Values estimated by a neural network for possibly hypothetical materials (not simulated directly).

tetragonal AlSi2Y2 in P4/mbm
functional: ML-GGA-PBEsol
bulk resistivity at room temperature: 30 μΩ·cm

tetragonal Pd3Se8 in P4/mmm
functional: ML-r²SCAN
bulk resistivity at room temperature: 55 μΩ·cm

orthorhombic CoMg3Rh2Si6Y3 in Pnnm
functional: ML-r²SCAN
bulk resistivity at room temperature: 44 μΩ·cm

cubic BeCa in Pm-3m
functional: ML-GGA-PBEsol
bulk resistivity at room temperature: 16 μΩ·cm